Estimates only: a machine-learned model predicted what each named method would give, and no value below is a calculation or measurement. Some random noise has been added.

For the nearest-neighbour configuration of the Au interstitial and substitutional Sr in germanium, ML-HSE06 gives the pair stabilization energy (energy saved by combining two neutral defects into a neutral complex) as about 2.5 eV.
Here the total binding energy (neutral cluster relative to all its separate neutral parts, positive if bound) for the vacancy-dopant cluster C2SnV in germanium is given by ML-HSE06 as about 0.8 eV.
This section concerns Pt at an interstitial site next to one Zn atom in an interstitial position in Si (Fd-3m) (remark: all defects neutral), whose binding energy in ML-HSE06 is 0.66 eV.
ML-HSE06 pairing energy (isolated neutral defects minus neutral pair, positive if bound) for a pair of adjacent defects in SiGe, ordered as zinc blende (the real alloy is random) comprising Br on the Si sublattice and substitutional Y on the Si site: 1.7 eV.
Next is the nearest-neighbour configuration of substitutional Mn on the Si site and the Te_Si substitutional defect in silicon, where ML-HSE06 puts the defect-pair binding energy (all species neutral, positive for attraction) at about 2.1 eV.
As for the vacancy-dopant cluster Ga3BeV in germanium, the total binding energy (energy released on assembling the neutral cluster from isolated neutral defects) with ML-HSE06 comes out at 2.6 eV.
This section concerns Nb at a site normally held by Ge paired with the Au-on-Si substitution at nearest-neighbour distance in SiGe, ordered as zinc blende (the real alloy is random), whose pair dissociation energy (energy needed to split the neutral pair into isolated neutral defects) in ML-HSE06 is about 1.7 eV.
The table lists the ML-HSE06 pair binding strength (energy by which the neutral pair lies below its separate neutral constituents) for S substituting for Si immediately neighbouring the Ag_Si substitutional defect in SiGe, ordered as zinc blende (the real alloy is random) as about 1.4 eV.
ML-HSE06 predicts the defect-pair binding energy (all species neutral, positive for attraction) for a single B atom replacing Si directly beside a single Zn atom replacing Si in silicon to be 0.40 eV.
With ML-HSE06, the defect binding energy (pair and separate parts all uncharged, positive means bound) for a pair of adjacent defects in Ge (Fd-3m) comprising interstitial Ni and W at a site normally held by Ge is 1.3 eV.
[ML-HSE06] The defect-pair binding energy for B on the Si sublattice adjacent to one Al atom in place of a host Ge atom in SiGe (remark: all defects neutral) is about 0.06 eV.
